beryllia (BeO) in #129, (001) surface plane
functional: ML-r2SCAN+rVV10
ionization potential: 7.09 eV

CsLiZnS<sub>2</sub> in #119, (100) surface plane
functional: ML-r2SCAN
ionization potential: 4.80 eV

ordered MnSe<sub>0.8</sub>S<sub>0.2</sub> in #36, (510) surface plane
functional: ML-r2SCAN
ionization potential: 5.70 eV

LiZnAsO<sub>4</sub> in #148, (0001) surface plane
functional: ML-r2SCAN+U+rVV10
ionization potential: 7.01 eV

Na<sub>2</sub>BaNpF<sub>8</sub> in #119, (001) surface plane
functional: ML-r2SCAN
ionization potential: 5.05 eV

NaTbP<sub>4</sub>O<sub>12</sub> in #14, (11-1) surface plane
functional: ML-r2SCAN+rVV10
remark: 4f levels left out
ionization potential: 7.63 eV

Ac<sub>2</sub>Mo<sub>4</sub>O<sub>15</sub> in #14, (100) surface plane
functional: ML-r2SCAN
ionization potential: 8.02 eV

CuS<sub>2</sub>O<sub>7</sub> in #14, (10-1) surface plane
functional: ML-r2SCAN
ionization potential: 8.39 eV

SrTi5O11 in P21/c, (100) surface
functional: ML-r2SCAN
ionization potential: 6.95 eV

NaAuO2 in Cmcm, (023) surface
functional: ML-r2SCAN
ionization potential: 5.14 eV

C2S (Ca<sub>2</sub>SiO<sub>4</sub>) in #62, (010) surface plane
functional: ML-r2SCAN
ionization potential: 4.92 eV

Mg6ZrO8 in Cmcm, (120) surface
functional: ML-r2SCAN
ionization potential: 5.37 eV

Ba<sub>2</sub>Ca<sub>2</sub>Y<sub>4</sub>BeF<sub>22</sub> in #156, (0001) surface plane
functional: ML-r2SCAN+rVV10
ionization potential: 8.48 eV

K2CaV2O7 in P42/mnm, (001) surface
functional: ML-r2SCAN+U
ionization potential: 5.09 eV

InAlTe<sub>3</sub> in #9, (010) surface plane
functional: ML-PBEsol
ionization potential: 5.20 eV

Ba<sub>4</sub>FeNbS<sub>8</sub> in #14, (100) surface plane
functional: ML-r2SCAN
ionization potential: 4.55 eV